Surrogate-model predictions

| formula | theory | remark | W_sep [J m-2] |
|---|---|---|---|
| cubic Si(111)/cubic Li₃Sb(100) interface | estimated r2SCAN+rVV10 | - | 1.85 |
| hexagonal HfB₂(101̄1)/orthorhombic As₂SO₆(001) interface | estimated r2SCAN+rVV10 | this method failed a lab check: work of separation | 0.94 |
| tetragonal Mo₂N(100)/rhombohedral BiI₃(011̄2) interface | estimated r2SCAN+rVV10 | this method failed a lab check: work of separation | 1.28 |
| cubic Cr(111)/tetragonal NbAs(001) interface | estimated r2SCAN+rVV10 | - | 4.34 |
| P63/mmc Mg(10-10) on Fm-3m ZrN(100) | estimated r2SCAN+rVV10 | - | 1.39 |
| cubic Cs(100)/cubic NbRuSb(100) interface | estimated r2SCAN+rVV10 | this method failed a lab check: work of separation | 1.11 |
| Pnma HfSi(001) on Pmmn CuTe(001) | estimated r2SCAN+rVV10 | - | 0.88 |
| tetragonal Pd₄Se(001)/cubic ZrN(100) interface | estimated r2SCAN+rVV10 | - | 2.89 |
| R-3m Ti5Al2C3(0001) on P63/mmc Pm(0001) | estimated r2SCAN+rVV10 | - | 2.85 |
| tetragonal MgSiAs₂(100)/tetragonal CuGaS₂(101) interface | estimated r2SCAN+rVV10 | - | 0.95 |
| tetragonal Y₂BiO₂(001)/cubic LiF(100) interface | estimated r2SCAN+rVV10 | this method failed a lab check: work of separation | 0.84 |
| P63/mmc Hf(10-10) on P6222 NbSi2(0001) | estimated r2SCAN+rVV10 | - | 4.06 |
| I4/mmm Mn2Au(103) on R-3m RbDyO2(10-11) | estimated r2SCAN+rVV10 | this method failed a lab check: work of separation | 1.11 |
| P-3m1 TiTe2(0001) on P63/mmc AuSn(10-11) | estimated r2SCAN+rVV10 | - | 0.7 |
| monoclinic ZnV₂O₆(101̄)/tetragonal AuI(001) interface | estimated r2SCAN+rVV10 | - | 0.22 |
| cubic CoSi(100)/SiO₂(001) [I4̄2d] interface | estimated r2SCAN+rVV10 | this method failed a lab check: work of separation | 1.54 |
| rhombohedral CdCl₂(0001)/trigonal CaMg₂As₂(0001) interface | estimated r2SCAN+rVV10 | - | 0.26 |
| tetragonal Nb₅Si₃(110)/tetragonal TiGa₃(101) interface | estimated r2SCAN+rVV10 | - | 4.15 |
| orthorhombic V₂C(110)/cubic ZrMo₂(100) interface | estimated r2SCAN+rVV10 | - | 4.78 |
| cubic CuAu₃(110)/tetragonal ZnIn₂Se₄(100) interface | estimated r2SCAN+rVV10 | this method failed a lab check: work of separation | 1.08 |
| R-3m KTbS2(0001) on Cmcm AgCuS(100) | estimated r2SCAN+rVV10 | - | 0.45 |
| cubic CoS₂(100)/cubic Pt(100) interface | estimated r2SCAN+rVV10 | - | 2.46 |
| CuZn(110) on RuO2(101) (rutile structure) | estimated r2SCAN+rVV10 | this method has passed no lab check, and failed one on pairs that react | 1.97 |
| TiO₂(100) [P4₂/mnm]/trigonal HfSe₂(0001) interface | estimated r2SCAN+rVV10 | - | 0.2 |
| cubic DyH₂(110)/orthorhombic Ca₂GeO₄(010) interface | estimated r2SCAN+rVV10 | this method failed a lab check: work of separation | 1.27 |
| cubic CoSi₂(110)/cubic YH₂(111) interface | estimated r2SCAN+rVV10 | - | 2.31 |
| cubic BAs(111)B/hexagonal WSe₂(0001) interface | estimated r2SCAN+rVV10 | - | 0.39 |
| Im-3m K(110) on Pnma ScAlO3(001) | estimated r2SCAN+rVV10 | this method failed a lab check: work of separation | 0.74 |
| cubic Fe₄N(100)/cubic Si(100) interface | estimated r2SCAN+rVV10 | this method failed a lab check: work of separation | 4.42 |
| P-3m1 ZrTe2(0001) on R3m GeTe(11-20) | estimated r2SCAN+rVV10 | this method failed a lab check: work of separation | 0.32 |
| orthorhombic Rb₂PtS₂(011)/rhombohedral RbHoSe₂(101̄4) interface | estimated r2SCAN+rVV10 | - | 0.36 |
| Fm-3m Th(100) on I4/mcm Zr2Ni(110) | estimated r2SCAN+rVV10 | - | 2.7 |